crystal	space group	theory	electrical resistivity at 300 K [μΩ cm]
Sc7NbGaSi7Ru8	P1, no. 1	ML-r²SCAN	96
Sc6Te2S	C2/m, no. 12	ML-r²SCAN	78